Values estimated by a neural network for known or invented materials:

According to ML-DFT (r2SCAN), PdCuIn4 in I422, tetragonal has a Poisson's coefficient ν of 0.372.

According to ML-DFT (r2SCAN), LiGaGe in F-43m, cubic has a maximum shear piezoelectric coefficient d of 5.6 pC/N.